These calculated values have been blurred a little, so none is exact.

The approximate r2SCAN+rVV10 value of the work per unit area to rigidly separate the interface for monolayer GaS on Al(111) is 0.55 J m-2.
The approximate r2SCAN+rVV10 with HSE06 band edges conduction-band offset (InI minus BaTiO3) for the InI (111)/tetragonal BaTiO3 (110) interface is about 1.18 eV.
The short answer is that the approximate r2SCAN+rVV10 with HSE06 band edges valence-band offset (BeSiN2 minus Ta2O5) for Pna21 BeSiN2(100) on C2/c Ta2O5(100) is 1.52 eV.
The approximate r²SCAN number for the (2+/1+) CTL above the VBM of W on the Hf site adjacent to S on the O site in monoclinic hafnium(IV) oxide (No. 14) (remark: a level of S_O–W_Hf may be missing) is about 1.9 eV.
Turning to Ga- or In-site Mg at the In0.5Ga0.5P-on-GaAs(001) interface (impurity sheet density 0.78×10¹⁴ cm⁻²), the approximate r²SCAN segregation energy from bulk GaAs amounts to -0.2 eV.
Turning to N on the O site adjacent to F on the O site in cubic scandium sesquioxide (No. 206), the approximate r²SCAN pairing energy (energy released on pairing) for F_O^• + N_O^• -> (F_O-N_O)^•• amounts to about -0.1 eV.
The approximate r²SCAN prediction for the three-dimensional migration energy of Sb hopping between interstitial positions in bixbyite diindium trioxide (3+ charge state) (remark: In r2SCAN a form with the displaced host atom further from the guest, or the host further rearranged, lies up to 0.4 eV below the lowest compact form) is about 1.5 eV.
System: Si on the Zn site adjacent to Ga on the Zn site in zinc monoxide; functional: approximate HSE; pairing energy (energy released on pairing) for neutral pair from neutral constituents: about -1.24 eV.
Within approximate HSE, the pairing energy (energy released on pairing) for neutral pair from neutral constituents for a S vacancy defect adjacent to a S vacancy defect in 2H-moly disulfide comes to -0.3 eV.
With approximate r2SCAN+rVV10 (Ansatz, on a learned potential's structure, grain ang: 10, mesh ang: 24), the segregation energy normalised per defect for a Σ13(134) grain boundary in Ir with C at interstitial site 3, F at the roomy substitutional site and N at the tight substitutional site is -0.6 eV.
The (2-/3-) CTL above the VBM that approximate HSE assigns to Ti on the Hf site adjacent to Sr on the Hf site in hafnium zirconate (No. 7, ordered alloy) is about 4.0 eV.
Our approximate r²SCAN estimate of the (1+/1-) CTL above the VBM for an O vacancy defect adjacent to F on the O site in zircon-type hafnium(IV) silicate is 5.1 eV.
The approximate r²SCAN value of the segregation energy from bulk In0.5Al0.5As for As- or P-site Sb at the In0.5Al0.5As-on-InP(001) interface (impurity sheet density 1.43×10¹⁴ cm⁻²) is -0.06 eV.
When H at an interstitial site adjacent to C on the Si site in beta-trisilicon tetranitride is treated with approximate r²SCAN, the pairing energy (energy released on pairing) for C_Si′′ + H_i′ -> (C_Si-H_i)′′′ is 1.09 eV.
When a Te vacancy defect adjacent to a Cd vacancy defect in cadmium(II) telluride is treated with approximate r²SCAN, the (2+/0) CTL above the VBM is -0.17 eV.
In the approximate r²SCAN description of Ga in place of Ge or Si at the interface of Si0.75Ge0.25 on Si(001) (0.84×10¹⁴ per cm²) (remark: the alloy is an ordered stand-in), the segregation energy from bulk Si0.75Ge0.25 is about 0.10 eV.
